formula & symmetry & case & functional & remark & result \\
\hline
BaWO$_{4}$(101) [I4$_{1}$/a]/ZnGeP$_{2}$(110) [I$\bar{4}$2d] heterostructure & - & - & ML-r2SCAN+rVV10 with HSE06 band edges & - & valence band lineup (BaWO$_{4}$ measured from ZnGeP$_{2}$) -2.8 eV \\
single-layer PtSe$_{2}$ supported on Pt$_{3}$Sn(111) & - & - & ML-r2SCAN+rVV10 & - & unrelaxed work of adhesion 1.2 J/m^2 \\
Sr4RhNbO8 & Cmmm & - & ML-r²SCAN & - & hole effective mass m$_{h}$* 2.1 m_0 \\
monoclinic Zr$_{6}$H$_{8}$N$_{4}$O$_{2}$ & P2$_{1}$/c & - & ML-r2SCAN+rVV10 & - & hole effective mass m$_{h}$* 0.7 m_0 \\
triclinic Rh$_{13}$Ge$_{2}$ & P$\bar{1}$ & (13$\bar{3}$) surface plane & ML-r²SCAN & - & r²SCAN adsorption energy of N -0.6 eV \\
single-layer PtS$_{2}$ supported on Au(111) & - & - & ML-r2SCAN+rVV10 & - & unrelaxed work of adhesion 0.7 J/m^2 \\
bilayer of CaSiSe$_{3}$ & - & - & ML-r2SCAN+rVV10 & this method failed a lab check & work of adhesion (W$_{ad}$) 0.24 J/m^2 \\
trigonal Co$_{2}$Ru$_{3}$Al & P$\bar{3}$1m & - & ML-r²SCAN & - & predicted energy gap 0.0 eV \\
amorphous Y46Al28La16Si10 oxide & - & - & an ML model of a learned potential & - & ρ$_{mass}$ 4.6 g cm⁻³ \\
tetragonal Na$_{2}$PaNbO$_{6}$ & I4/m & - & ML-HSE06 & - & predicted energy gap 4.7 eV \\
monoclinic ordered Ba$_{3}$Sb$_{0.5}$P$_{1.5}$ & P2$_{1}$/m & - & ML-r2SCAN and r2SCAN+rVV10 & - & ε$_{inf}$ 7.7 \\
single-layer TiS$_{3}$ supported on 1T-TaS$_{2}$ & - & - & ML-r2SCAN+rVV10 with HSE06 band edges & this method failed a lab check & Schottky barrier to the conduction band 0.6 eV \\
tetragonal Rb$_{2}$NaTmF$_{6}$ & I4/m & (121) surface plane, from the bulk band edges & ML-r²SCAN & 4f levels left out & E$_{vac}$ − E$_{VBM}$ 8.6 eV \\
amorphous Ga41Ge36As23 oxide & - & - & ML-r2SCAN+rVV10 & a learned potential made the glass & Young modulus 63 GPa \\
rhombohedral Ba$_{3}$V$_{2}$O$_{8}$ & R$\bar{3}$m & Mo substituting for vanadium (Mo$_{\mathrm{V}}$) & ML-DD-RSH-CAM & further charges may be stable & transition level ε(0/+) measured from the VBM 5.2 eV \\
tetragonal OsBeGe & I4mm & - & ML-r²SCAN & - & shear modulus of elasticity 175 GPa \\